ML estimates for materials that may not exist (not first-principles results)

- amorphous titanium silicon lanthanum oxide (Si/(Ti+Si+La) = 0.33, La/(Ti+Si+La) = 0.06): ML-HSE06 hybrid DFT (remark: a learned potential made the glass) estimated gap with tail states 4.27 eV
- amorphous Se-Ga (9 at.% Ga, balance Se): ML-r²SCAN+D3 (remark: a learned potential made the glass) estimated gap without tail states 1.43 eV